Estimates from a network trained on simulations for materials that may not exist (not simulated directly):

According to ML-DFT (r2SCAN), orthorhombic SrReO₄N·2H₂O in Cmcm has a hole mass of 8 m_e.
At the ML-r²SCAN+U level, trigonal Fe₅Ti₅La₄Ac₆O₃₀ in P3̄m1 shows a hole mass of 12 m_e.
At the ML-DFT (r2SCAN) level, Sm3GaS6 in Pnnm shows a hole mass of 1.0 m_e.
At the ML-HSE06 with spin-orbit coupling where it matters, averaged at 300 K, over all directions level, spinel In₂HgS₄ shows a mean hole mass in HSE06 of 1.1 mₑ.
At the ML-r²SCAN+rVV10 level, RbLiPb2Cl6 in P1 shows a hole mass of 0.9 m_e.
According to ML-DFT (r2SCAN), orthorhombic ScGd₃S₆ in Cmc2₁ has a hole mass of 1.0 m_e.
According to ML-r²SCAN+rVV10, trigonal Sc₄Mg₄CsFr₃Br₂₄ in P3̄1c has a hole mass of 5 m_e.
According to ML-DFT (r2SCAN), orthorhombic ordered Sr₀.₅Ca₀.₅O in Pnma has a hole mass of 2.1 m_e.
At the ML-r²SCAN+rVV10 level, LiCsHgS2 in C2/m shows a hole mass of 1.4 m_e.
At the ML-r²SCAN+rVV10 level, Ba4Sr4SbAsCl10 in C2/m shows a hole mass of 1.5 m_e.
According to ML-DFT (r2SCAN), CsNbF6 in R-3 has a hole mass of 27 m_e.
At the ML-DFT (r2SCAN) level, tetragonal TaZnAgS₄ in I4̄ shows a hole mass of 1.9 m_e.
According to ML-r²SCAN+rVV10, Rb4BrCl3 in Cmmm has a hole mass of 4 m_e.
According to ML-r²SCAN+U+rVV10, ZrTl2H2Br2Cl2 in C2/m has a hole mass of 1.1 m_e.
At the ML-HSE06 with spin-orbit coupling where it matters, averaged at 300 K, over all directions level, AgGaTe2 in I-42d shows a mean hole mass in HSE06 of 0.4 mₑ.
At the ML-DFT (r2SCAN) level, Be5S3Se2 in I-4m2 shows a hole mass of 0.6 m_e.
According to ML-DFT (r2SCAN), tetragonal HgNa₂GeTe₄ in I4̄ has a hole mass of 0.7 m_e.
At the ML-r²SCAN+rVV10 level, Rb2CaCdCl3F3 in P-1 shows a hole mass of 6 m_e.
According to ML-r²SCAN+rVV10, tetragonal ordered K₀.₇₅Rb₀.₂₅TlCl₄ in P4̄2₁m has a hole mass of 7 m_e.
According to ML-HSE06 with spin-orbit coupling where it matters, averaged at 300 K, over all directions, orthorhombic Zn₂BeTe₂Se in Cmc2₁ has a mean hole mass in HSE06 of 0.5 mₑ.
According to ML-DFT (r2SCAN), Rb2H13C26N11O6 in P-1 has a hole mass of 12 m_e.
According to ML-DFT (r2SCAN), monoclinic HgRa₂O₂BrF in Cm has a hole mass of 4 m_e.
At the ML-DFT (r2SCAN) level, Rb2In2RuO6 in C2/m shows a hole mass of 4 m_e.
According to ML-DFT (r2SCAN), triclinic CeRb₄S₄ in P1̄ has a hole mass of 7 m_e.